ML-r2SCAN gives Zr3Fe2Al3 (P-62m) a ΘD of 417 K.
ML-r2SCAN gives Mg4Al3MoAu16 (P4/mmm) a ΘD of 191 K.
ML-r2SCAN+rVV10 predicts that RbNdS2(10-14) (R-3m)/Pr2O3(0001) (P-3m1) has a shortest interfacial contact distance of 2.35 Å.
ML-r2SCAN predicts that sodium metaborate (NaBO2) (I-42d) has a ∂Eg/∂p of 78 meV/GPa.
ML-r2SCAN+U and HSE06 predicts that AgMo(ScO4)2 (C2/m) has a lattice contribution to the static dielectric constant of 25.1.
ML-r2SCAN gives LaMg2Ni2Ga2 (R-3m) a total DOS at the Fermi energy calculated with SOC of 0.627 per eV per atom.
ML-r2SCAN gives SrPt2Ru (C2/m) a spectral position of the reflectivity minimum of 514 nm.
ML-r2SCAN predicts that Mg4Cu2Ga5 (P2/m) has a visible light transmission (VLT) through a 10 nm film of 17.0 %.
ML-r2SCAN gives SmPd2Zn2 (I4/mmm) a reflectivity (550 nm) of 57.2 %.
ML-r2SCAN+rVV10 and r2SCAN gives ZnAl2GeSe6 (Pna21) a highest LO frequency of the IR-active modes of 411 cm-1.
ML-r2SCAN+U+rVV10 gives Cs3Tl2Br9 (P42/mmc) (at 300 K) a lattice thermal diffusivity αL of 0.280 mm²/s.
ML-r2SCAN+U predicts that Cu2S2(BS4) (P212121) has a VB1–VB2 splitting in the spin channel of the VBM of 0.010 eV.
ML-r2SCAN+U and HSE06 gives NiVO(AsO4) (Pnma) a C66 of 60.8 GPa.
ML-r2SCAN predicts that Sc5AsTe5 (Cm) has a lightness (L*) of 64.8.
ML-r2SCAN + spin-orbit coupling gives RbK2BiI6 (R3) a r2SCAN-calculated gap including spin-orbit effects of 2.28 eV.
ML-r2SCAN+U predicts that RbNiIrF6 (Imma) has a cell volume per atom of 15.6 A^3/atom.